Machine-learning estimates, not calculations

wurtzite AlN (P6₃mc, hexagonal), magnesium atom occupying an aluminum lattice site paired with interstitial nitrogen by ML-HSE06 hybrid DFT (remark: shallow levels aren't counted) -> (+1/0) CTL above the VBM 1.11 eV
monoclinic HfO₂ (P2₁/c, monoclinic), fluorine atom occupying an oxygen lattice site paired with a lithium interstitial by ML-HSE06 hybrid DFT -> binding energy of the complex (neutral pair from neutral constituents, positive = bound) 0.73 eV
α-Al₂O₃ (R-3c, rhombohedral), selenium atom occupying an oxygen lattice site paired with a carbon interstitial by ML-predicted HSE06 hybrid DFT (remark: shallow levels aren't counted) -> (+1/0) CTL below the CBM 4.17 eV
baddeleyite (ZrO₂), sodium atom occupying a zirconium lattice site paired with interstitial oxygen by surrogate HSE06 hybrid DFT (remark: shallow levels aren't counted) -> (+1/0) CTL above the VBM 1.12 eV
monoclinic Ga₂O₃, arsenic atom occupying an oxygen lattice site paired with a lithium atom occupying a gallium lattice site by estimated HSE06 hybrid DFT -> binding energy of the complex (neutral pair from neutral constituents, positive = bound) 3.7 eV
C (Fd-3m), Sb migration by the interstitial mechanism, diamond-cubic, charge +1 by surrogate r2SCAN meta-GGA -> migration barrier 5.68 eV
zircon-type HfSiO₄, carbon atom occupying an oxygen lattice site paired with a hydrogen interstitial by estimated HSE06 hybrid DFT -> binding energy of the complex (C_O[−2] + Hᵢ[+1] -> (C_O-Hᵢ)[−1], positive = bound) 3.43 eV
HfZrO4 (Pc), Ca on Zr's site next to Sr on Hf's site, an ordered alloy by surrogate HSE06 hybrid DFT (remark: shallow levels aren't counted) -> (0/−2) CTL below the CBM 4.27 eV
rutile SnO₂, diffusion of tin-site yttrium via tin vacancies, 5- charge state by ML-r2SCAN meta-GGA -> migration barrier 2.81 eV
4H-SiC, sodium atom occupying a carbon lattice site paired with a platinum atom occupying a carbon lattice site by ML-predicted HSE06 hybrid DFT -> binding energy of the complex (Na_C[+1] + Pt_C[+1] -> (Na_C-Pt_C)[+2], positive = bound) 1.73 eV
zinc-blende InP (F-43m), As on P's site next to Sb on In's site by ML-predicted HSE06 hybrid DFT -> binding energy of the complex (As_P[0] + Sb_In[+2] -> (As_P-Sb_In)[+2], positive = bound) 0.07 eV
alpha-SnO, carbon atom occupying an oxygen lattice site paired with a sulfur atom occupying an oxygen lattice site by ML-estimated HSE06 hybrid DFT (remark: shallow levels aren't counted) -> (+4/+1) CTL below the CBM 0.43 eV